# Approximate values from a learned model for real and hypothetical materials

At the ML-hybrid DFT (HSE06) level, tetragonal Hg2ZnSb2 (I41/acd, No. 142) shows a predicted band gap of 0.00 eV.

At the ML-DFT (r2SCAN) level, amorphous SiO2/HfO2 with a mixed-oxide dipole layer (50% In, 50% Pr) (remark: a learned potential made the glass; this method failed a lab check; the HfO2 is largely crystalline) shows a threshold shift of -0.409 V.

At the ML-r2SCAN+rVV10 with HSE06 band edges level, the Fe(100)/SnO monolayer contact (remark: this method failed a lab check) shows an electron barrier of 1.83 eV.

According to ML-HSE06 with spin–orbit coupling, the In0.625Ga0.375As0.6875P0.3125/In0.5625Al0.375Ga0.0625As0.625P0.375 heterojunction, (001) orientation, at the in-plane lattice constant of In0.25Ga0.75As (remark: this method failed a lab check) has an electron barrier from the first layer into the second of 0.43 eV.

According to ML-r2SCAN with HSE06 band edges, the ZrW2–InGaP2(110) interface (remark: this method failed a lab check) has an electron barrier of 0.73 eV.

According to ML-r2SCAN+rVV10, Al(110) on a LaN(100) substrate (remark: this method failed a lab check) has a work of separation of 1.70 J/m².

At the ML-r2SCAN+rVV10 with HSE06 band edges level, LaMg(110) on BAs(110) (remark: this method failed a lab check) shows an electron barrier of 1.32 eV.

According to ML-HSE06 with spin–orbit coupling, the In0.375Al0.4375Ga0.1875As/Al0.75In0.25As heterojunction, (001) orientation, at the in-plane lattice constant of GaAs0.625Sb0.375 (remark: this method failed a lab check) has a hole barrier from the first layer into the second of 0.15 eV.

At the ML-r2SCAN+rVV10 level, K2ZrTeSe2 (P1) shows a mean electron effective mass of 1.20 m_e.

According to ML-r2SCAN+rVV10, monoclinic BiCsTe2 (C2/c, No. 15) has a mean electron effective mass of 0.46 m_e.

At the ML-DFT (r2SCAN) level, monoclinic AuRb5O (C2/c, No. 15) shows a predicted band gap of 0.00 eV.

According to ML-DFT (r2SCAN), the PdW–a-HfO2 interface, interfacial oxygen 7 nm⁻² (remark: a learned potential made the glass; this method failed a lab check) has an effective work function of 5.29 eV.

According to ML-DFT (r2SCAN), orthorhombic Fe2Zn2O5 (Pbca, No. 61) has a mean lattice thermal conductivity with one isotope of each element at 300 K by the Boltzmann equation in r2SCAN of 5.5 W/(m K).

According to ML-DFT (r2SCAN), PdGa on 4H-SiC(0001) has an interface energy of 1.76 J/m².

At the ML-DFT (r2SCAN) level, a (0001)-oriented surface of rhombohedral ScLa3O6 (R-3, No. 148) shows a surface energy of 1.00 J/m2.

At the ML-r2SCAN+rVV10 level, monoclinic MgBaSiSe4 (P21/m, No. 11) shows a shear modulus of 16.0 GPa.

At the ML-DFT (r2SCAN) level, Ca7Ta8O27 (R3m) shows a hole mass of 4.3 m_e.

According to ML-DFT (r2SCAN), the neutral Ra vacancy (VRa) in tetragonal Sn2Ra3O7 (I4/mmm, No. 139) (radium-rich environment) has a formation energy of 9.01 eV.

According to ML-DFT (r2SCAN), rhombohedral Cr21Mn3B8 (R-3c, No. 167) has a predicted band gap of 0.00 eV.

According to ML-r2SCAN with HSE06's shift, amorphous Si65Pb35 oxide (remark: a learned potential made the glass; this method failed a lab check) has a predicted Tauc gap of 4.34 eV.

According to ML-DFT (r2SCAN), monoclinic Fe2Gd10Ge6O3 (C2, No. 5) has a bulk modulus of 82 GPa.

According to ML-DFT (r2SCAN), monoclinic LaLiF4 (P21, No. 4) has a mean electron effective mass of 33 m_e.

According to an ML model of a learned potential, melt-quenched amorphous Ga46S36Se18 has a density of 3.84 g/cm³.

At the ML-r2SCAN+rVV10 with HSE06 band edges level, Dy2O3(110) on LiCl(100) (remark: 4f levels left out) shows a valence offset (film less substrate) of 0.59 eV.

According to ML-r2SCAN with HSE06 band edges, ScRh on GaN(10-10) (remark: this method failed a lab check) has an electron barrier of 0.63 eV.

At the ML-r2SCAN+rVV10 level, melt-quenched amorphous Al0.32Sn0.27Ga0.25In0.16O1.635 (remark: a learned potential made the glass) shows a formation energy of -2.25 eV/atom.

At the ML-DFT (r2SCAN) level, trigonal InDyI3Br (P-3, No. 147) shows an electronic permittivity by r2SCAN of 4.39.

According to ML-r2SCAN+rVV10 with HSE06 band edges, P-3m1 La2O3(0001) on F-43m BeTe(110) has a valence offset (film less substrate) of -2.46 eV.

At the ML-DFT (r2SCAN) level, triclinic Ca3GeO5 (P1, No. 1) shows a static dielectric constant of 10.7.

At the ML-r2SCAN+rVV10, averaged at 300 K level, orthorhombic Lu2Si8H6O3 (P212121, No. 19) shows a mean hole mass of 1.04 mₑ.

According to ML-RPBE, a (0 0 1)-oriented surface of tetragonal Ni2LuGe2 (I4/mmm, No. 139) has an adsorption energy of O by RPBE of -1.38 eV.

At the ML-hybrid DFT (HSE06) level, tetragonal ZrNiMgO4 (P4122, No. 91) shows a predicted band gap of 4.98 eV.